Machine-learning estimates, not calculations

CuPd(110) on rutile-structured RuO$_{2}$(101) by estimated r2SCAN+rVV10 (remark: this method has passed no lab check, and failed one on pairs that react) → work of separation 1.9 J/m²
Ta$_{2}$C(01$\bar{1}$1) deposited on AlB$_{2}$(10$\bar{1}$2) by estimated r2SCAN+rVV10 → work of separation 3.3 J/m²
PdSi(111) deposited on Nb$_{4}$AlC$_{3}$(0001) by estimated r2SCAN+rVV10 → work of separation 4 J/m²
Li(110) on FeB-structured ZrSi(210) by estimated r2SCAN+rVV10 (remark: this method has passed no lab check, and failed one on pairs that react) → work of separation 1.7 J/m²
Mo$_{5}$Si$_{3}$(110) deposited on CoAl(110) by estimated r2SCAN+rVV10 → work of separation 4 J/m²
Ta$_{3}$B$_{2}$(100) deposited on Co$_{2}$MnAl(100) by estimated r2SCAN+rVV10 → work of separation 5.1 J/m²
NdAlO$_{3}$(0001) deposited on GdVO$_{4}$(110) by estimated r2SCAN+rVV10 → work of separation 1.4 J/m²
Ti$_{6}$Ge$_{5}$(011) deposited on Zr$_{5}$Al$_{3}$C(10$\bar{1}$1) by estimated r2SCAN+rVV10 → work of separation 3.3 J/m²
TaNi$_{3}$(001) deposited on La$_{2}$BiO$_{2}$(101) by estimated r2SCAN+rVV10 → work of separation 2 J/m²
Fm-3m LaP(100) on P63mc AlN(10-10) by estimated r2SCAN+rVV10 → work of separation 1.1 J/m²
Rh(100) deposited on CoB(001) by estimated r2SCAN+rVV10 → work of separation 5.2 J/m²
P4/mmm BaNb7O9(001) on P-3m1 Ba5Ta4O15(0001) by estimated r2SCAN+rVV10 (remark: this method failed a lab check: work of separation) → work of separation 0.9 J/m²
R32 Ni3Se2(10-11) on P-421m BaS3(001) by estimated r2SCAN+rVV10 (remark: this method failed a lab check: work of separation) → work of separation 0.9 J/m²
P4/nmm BiOCl(001) on P-4m2 AlGaAs2(100) [zincblende (110)] by estimated r2SCAN+rVV10 → work of separation 0.4 J/m²
Pnma GaO2H(100) on I4/mmm OsAl2(001) by estimated r2SCAN+rVV10 → work of separation 1.8 J/m²
MnPt(001) deposited on KN$_{3}$(112) by estimated r2SCAN+rVV10 (remark: this method failed a lab check: work of separation) → work of separation 0.5 J/m²
InN(0001)B deposited on KDyS$_{2}$(0001) by estimated r2SCAN+rVV10 → work of separation 0.6 J/m²
Al(111) on rock salt-structured LiF(110) by estimated r2SCAN+rVV10 (remark: this method failed a lab check: a work of adhesion's change between two substrates) → work of separation 0.5 J/m²
P42/mnm CoGa3(100) on Fm-3m Cu(110) by estimated r2SCAN+rVV10 → work of separation 2.8 J/m²
MnIr(110) deposited on Ta$_{2}$Si(211) by estimated r2SCAN+rVV10 → work of separation 4.6 J/m²
Li$_{2}$Se(111) deposited on CaAgAs(10$\bar{1}$0) by estimated r2SCAN+rVV10 → work of separation 0.9 J/m²
In(101) deposited on CrN(100) by estimated r2SCAN+rVV10 (remark: this method failed a lab check: work of separation) → work of separation 0.8 J/m²
Pm-3m LaCd(111) on P63/mmc Ti2GaN(0001) by estimated r2SCAN+rVV10 → work of separation 2.7 J/m²
cubic GaN(110) deposited on Te$_{2}$O$_{5}$(100) by estimated r2SCAN+rVV10 → work of separation 1.7 J/m²
Imm2 Cu2SnTe3(101) on I4/m Ti4O5(101) by estimated r2SCAN+rVV10 → work of separation 2.1 J/m²
Pm-3m Pd3Sn(111) on P6/mmm ThNi2(0001) by estimated r2SCAN+rVV10 → work of separation 3.3 J/m²
YNi$_{2}$(110) deposited on NiAs(10$\bar{1}$0) by estimated r2SCAN+rVV10 → work of separation 3.2 J/m²
CuAlSe$_{2}$(110) deposited on Ga$_{2}$Se$_{3}$(010) by estimated r2SCAN+rVV10 → work of separation 1.2 J/m²
Bi$_{2}$O$_{2}$Te(112) deposited on PbS(111) by estimated r2SCAN+rVV10 → work of separation 0.5 J/m²
Fe(111) deposited on HoRh(111) by estimated r2SCAN+rVV10 → work of separation 3.7 J/m²
Nb$_{5}$B$_{6}$(010) deposited on ZnSiN$_{2}$(010) by estimated r2SCAN+rVV10 (remark: this method failed a lab check: work of separation) → work of separation 3 J/m²
Ti$_{5}$Si$_{3}$(0001) deposited on Cu$_{2}$GeTe$_{3}$(101) by estimated r2SCAN+rVV10 → work of separation 3.2 J/m²